{"compound": "RbSb2", "space_group": "C2/m", "system": "C-for-Sb substitution (CSb)", "method": "ML-HSE06", "remark": "further charges may be stable", "charge-state transition level (−/0) referenced to the VBM [eV]": 0.5}
{"compound": "NaCdZr2F11", "space_group": "P-1", "method": "ML-r2SCAN", "predicted bandgap energy [eV]": 6.7}
{"compound": "amorphous Hf92La8 oxynitride with 41% N", "method": "ML-r²SCAN+rVV10", "remark": "a learned potential made the glass", "volumetric mass density [g/cm^3]": 9.7}
{"compound": "MgZn4O8(110) surface", "space_group": "Imm2", "method": "an ML model of the study of adsorption in HSE06+D4 (starting from r²SCAN's structures)", "OH adsorption energy (HSE06+D4) [eV]": 0.9}
{"compound": "Ca3AlP3", "space_group": "Pnma", "system": "Mg-for-Al substitution (MgAl)", "method": "ML-r²SCAN with HSE06 band edges", "remark": "further charges may be stable", "charge-state transition level (−/0) referenced to the VBM [eV]": 0.1}
{"compound": "NdRuGa3", "space_group": "Pm-3m", "method": "ML-r²SCAN+rVV10", "bulk modulus B0 [GPa]": 118}
{"compound": "I-42m Cu2CdSiTe4(001) on a Fm-3m Cu(100) substrate", "method": "ML-r²SCAN+rVV10", "remark": "this method failed a lab check", "W_sep [J/m2]": 1.5}
{"compound": "LuMoGe(101) surface", "space_group": "Pnma", "method": "ML-RPBE", "energy of hydrogen adsorption with the revised Perdew–Burke–Ernzerhof (RPBE) functional [eV]": -1.1}